Estimated by a model fitted to DFT

With ML-estimated HSE06, we obtain for Fe at an interstitial site paired with Si-site vanadium in 4H-SiC an association energy (energy released on pairing) for (vanadium<sub>Si</sub>–Fe<sub>i</sub>)<sup>0</sup> from vanadium<sub>Si</sub><sup>-1</sup> + Fe<sub>i</sub><sup>+1</sup> of 1.38 eV.
With ML-HSE06, we obtain for the Sr<sub>Hf</sub>-Ba<sub>Hf</sub> associate in m-HfO<sub>2</sub> an association energy (energy released on pairing) for (Ba<sub>Hf</sub>–Sr<sub>Hf</sub>)<sup>-2</sup> from Ba<sub>Hf</sub><sup>0</sup> + Sr<sub>Hf</sub><sup>-2</sup> of 1.03 eV.
With estimated HSE06, we obtain for the N<sub>i</sub>-Sr<sub>Hf</sub> associate in HfSiO<sub>4</sub> (I4<sub>1</sub>/amd) (remark: shallow levels aren't counted) a (0/-1) thermodynamic transition level above the valence band edge of 2.76 eV.
With ML-predicted HSE06, we obtain for the Sn<sub>Si</sub>-Au<sub>Si</sub> associate in diamond cubic Si (remark: shallow levels aren't counted) a (0/-1) thermodynamic transition level below the conduction band edge of 0.47 eV.